{"formula": "Sr₂AgBi₂", "sg": "C2/m", "xc": "ML-r2SCAN+rVV10", "N(EF) with SOC [per eV per atom]": 0.132}